Surrogate-model predictions

Crystal; Functional; Remark; Interfacial work of separation [J m⁻²]
fcc Pt(111)/orthorhombic SrV₂O₆(100) stack; surrogate r²SCAN+rVV10; this method failed a lab check: work of separation; 0.57
tetragonal AlInAs₂(100) [zincblende (110)]/tetragonal Ba₂ZrO₄(001) stack; surrogate r²SCAN+rVV10; -; 0.59
Ima2 Ca2Ga2O5(010) on Pbcn CaNb2O6(010); surrogate r²SCAN+rVV10; -; 1.85
tetragonal Zr₂Ni(101)/TiO₂(101) [I4₁/amd] stack; surrogate r²SCAN+rVV10; this method failed a lab check: work of separation; 2.58
orthorhombic P₂O₅(100)/cubic NaCl(110) stack; surrogate r²SCAN+rVV10; -; 0.25
P42/mnm V8N(100) on Pm-3m YbIn(110); surrogate r²SCAN+rVV10; -; 3.09
tetragonal CoPt(100)/α-Al(110) stack; surrogate r²SCAN+rVV10; -; 4.62
cubic TmAu(110)/orthorhombic Si₂N₂O(010) stack; surrogate r²SCAN+rVV10; this method failed a lab check: work of separation; 2.83
bct Pa(110)/hexagonal ScB₂(101̄1) stack; surrogate r²SCAN+rVV10; -; 3.46
Zr(0001) on BaO-terminated BaSnO₃(001); surrogate r²SCAN+rVV10; this method failed a lab check: a work of adhesion's change between two substrates; 1.56
tetragonal W₂B(211)/bcc Na(110) stack; surrogate r²SCAN+rVV10; -; 1.55
Pm-3m HfIr3(100) on P63mc MoN(10-10); surrogate r²SCAN+rVV10; -; 5.12
bcc Li(110)/cubic HfN(100) stack; surrogate r²SCAN+rVV10; -; 1.45
α-Ta(110)/cubic Pd₁₆S₇(110) stack; surrogate r²SCAN+rVV10; -; 4.36
orthorhombic Ag₃PS₄(100)/trigonal BiPO₄(101̄0) stack; surrogate r²SCAN+rVV10; -; 0.33
pyrochlore Bi₂Ru₂O₇(110)/tetragonal Nb₅Ge₃(110) stack; surrogate r²SCAN+rVV10; -; 4.16